Within ML-DFT-r2SCAN, orthorhombic InSc$_2$O(001) (Cmcm, No. 63) is found to have a vacuum work function of 3.4 eV. Within ML-DFT-r2SCAN, GaN (0001) contacted by Ta$_3$Sn is found to have a specific interfacial energy of 0.4 J m-2. Within ML-r2SCAN with HSE06's shift, Nb-Al-Ti-O glass (cation ratio Nb:Al:Ti = 47:28:25) (remark: a learned potential made the glass; this method failed a lab check) is found to have a predicted optical band gap (Tauc) of 4.2 eV. Within an ML model of a dielectric-dependent hybrid + SOC, the β-Al$_{1.25}$In$_{0.25}$Ga$_{0.5}$O$_3$/β-AlIn$_{0.5}$Ga$_{0.5}$O$_3$ interface (substrate: β-Al$_{1.5}$In$_{0.5}$O$_3$(010)) (remark: this method failed a lab check) is found to have a conduction band lineup (second layer measured from the first layer) of -0.7 eV. A missing tin atom in cubic SnCoV (F$\bar{4}$3m, No. 216) was studied in ML-r2SCAN with HSE06 band edges (remark: further charges may be stable), where its acceptor ionization energy (−1/0) equals 0.6 eV. tetragonal Pt$_4$Fe$_6$C (P4/m, No. 83) was studied in ML-DFT-HSE06, where its predicted bandgap equals 0.0 eV. Within ML-DFT-r2SCAN, orthorhombic BeLi$_2$O$_2$ (Fmmm, No. 69) is found to have a predicted bandgap of 5.7 eV. Within ML-r2SCAN+rVV10 with HSE06 band edges, Fm-3m CaF2(110) on Ia-3 In2O3(110) is found to have a valence band lineup (film measured from the substrate) of -2.6 eV. Within ML-DFT-r2SCAN, monoclinic Al$_2$SrSe$_4$ (C2/c, No. 15) (temperature: 300 K) is found to have a κ$_L$ (isotopically pure) of 1.6 W/m·K. monoclinic Ag$_3$Mg$_2$O$_6$Sb (Cm, No. 8) was studied in ML-DFT-r2SCAN, where its predicted bandgap equals 1.0 eV. La-Si-Sr-O glass (cation ratio La:Si:Sr = 43:32:25) was studied in an ML model of a learned potential, where its density (d) equals 4.8 g/cm3. monoclinic Ni$_3$ZnSr$_3$O$_7$ (C2/c, No. 15) was studied in ML-DFT-HSE06, where its predicted bandgap equals 3.7 eV.